{"compound": "monolayer MoSSe (S side down) on NbS2", "method": "ML-r2SCAN+rVV10 with HSE06 band edges", "remark": "this method failed a lab check", "Ec − EF at the interface [eV]": 1.55}
{"compound": "Ca6Th2Zn17Rh3", "space_group": "R-3m", "system": "(02-21) surface", "method": "ML-DFT-r2SCAN", "E_vac − EF [eV]": 3.25}
{"compound": "film of Rh(001) on Li3PO4(110)", "method": "ML-r2SCAN+rVV10", "remark": "this method failed a lab check", "ideal work of separation (W_sep) [J/m2]": 0.72}
{"compound": "CuPtAsS2", "space_group": "Cmc21", "system": "Cu_i diffusion, ion charge: 1, path: the easiest", "method": "ML-HSE06 on a learned potential's paths", "migration barrier Em [eV]": 0.28}
{"compound": "Y2Si2O7", "space_group": "P21/m", "system": "substitutional nitrogen impurity at the oxygen site", "method": "ML-DFT-HSE06", "remark": "further charges may be stable", "acceptor ionization energy (0/-1) [eV]": 2.55}
{"compound": "Si0.5Mg0.31Ta0.19O1.6N0.12 glass", "method": "ML-DFT-HSE06", "remark": "a learned potential made the glass", "estimated bandgap with tail states [eV]": 4.58}
{"compound": "K0.5Ag0.5NbO3/BaSn0.5Ge0.5O3 on KTa0.5Nb0.5O3(001)", "method": "an ML model of a dielectric-dependent hybrid + spin-orbit coupling", "remark": "this method failed a lab check", "electron barrier from the first layer into the second layer [eV]": -1.11}
{"compound": "Al0.71Si0.29O0.93N0.48 glass", "method": "ML-DFT-HSE06", "remark": "a learned potential made the glass", "estimated bandgap with tail states [eV]": 4.18}
{"compound": "film of Zr(0001) on ScPO4(100)", "method": "ML-r2SCAN+rVV10 with HSE06 band edges", "Ec − EF at the interface [eV]": 1.67}
{"compound": "SrCdInCl5", "space_group": "C2/c", "system": "(010) surface", "method": "ML-r2SCAN+rVV10", "valence band maximum below the vacuum level [eV]": 6.58}
{"compound": "KCaMnCl6", "space_group": "C2/c", "method": "ML-r2SCAN+U+rVV10", "rigidity modulus [GPa]": 8.2}
{"compound": "La8GeAs3Te4", "space_group": "R-3m", "method": "ML-r2SCAN+rVV10", "estimated bandgap [eV]": 0.00}
{"compound": "GaSb/Al0.5625Ga0.4375As0.375Sb0.625 on InP(001)", "method": "ML-HSE06 + spin-orbit coupling", "remark": "this method failed a lab check", "electron barrier from the first layer into the second layer [eV]": 0.13}
{"compound": "TiPtAl", "space_group": "P-62m", "method": "ML-DFT-r2SCAN", "room-temperature resistivity [μΩ-cm]": 95}
{"compound": "Si0.95Zn0.05O1.81N0.1 glass", "method": "ML-r2SCAN+rVV10", "remark": "a learned potential made the glass", "density [g/cm3]": 2.35}
{"compound": "FeSc2TaS6", "space_group": "P21/m", "method": "ML-DFT-r2SCAN", "rigidity modulus [GPa]": 33.8}